Estimates for ideal, clean interfaces

{"compound": "Pm-3m HfIr3(111) on Fd-3m ScNi2(100)", "method": "surrogate r2SCAN+rVV10", "work of separation W_sep [J m⁻²]": 4.5}
{"compound": "R-3c Al2O3(01-12) on R-3c Ga2O3(01-12)", "method": "surrogate r2SCAN+rVV10", "work of separation W_sep [J m⁻²]": 3.77}
{"compound": "D88 Ti₅Si₃(0001) on a monoclinic Ag₂SiS₃(10-1) substrate", "method": "surrogate r2SCAN+rVV10", "remark": "this method failed a lab check: work of separation", "work of separation W_sep [J m⁻²]": 1.7}
{"compound": "fcc Au(111) on a trigonal SrMg₂As₂(0001) substrate", "method": "surrogate r2SCAN+rVV10", "remark": "this method failed a lab check: work of separation", "work of separation W_sep [J m⁻²]": 1.4}